crystal  functional  remark  electron barrier height [eV]
GaAs(100) with a CaGe overlayer  ML-r²SCAN with HSE06 band edges  this method failed a lab check  0.33
Ge(100) with a FeB4 overlayer  ML-r²SCAN with HSE06 band edges  this method failed a lab check  0.58
α-Ga2O3(0001) with a NbIr3 overlayer  ML-r²SCAN with HSE06 band edges  this method failed a lab check  0.96
ZnO(000-1) with a VPt2 overlayer  ML-r²SCAN with HSE06 band edges  this method failed a lab check  0.25
β-Ga2O3(100) with a ZrPt3 overlayer  ML-r²SCAN with HSE06 band edges  this method failed a lab check  0.61
Si(100) with a V3Rh overlayer, with interfacial Au  ML-r²SCAN with HSE06 band edges  this method failed a lab check  0.58
SiGe(100) with a HfSi2 overlayer  ML-r²SCAN with HSE06 band edges  this method failed a lab check  0.59
Pt3Pb on AlGaAs2(110)  ML-r²SCAN with HSE06 band edges  this method failed a lab check  0.98
AlGaAs2(110) with a HfIr3 overlayer  ML-r²SCAN with HSE06 band edges  this method failed a lab check  0.78
RhIn on Si(001)  ML-r²SCAN with HSE06 band edges  this method failed a lab check  0.65
In2AsP(001) with a RuB2 overlayer  ML-r²SCAN with HSE06 band edges  this method failed a lab check  -0.08
Ge(110) with a Pt3Si overlayer  ML-r²SCAN with HSE06 band edges  this method failed a lab check  0.64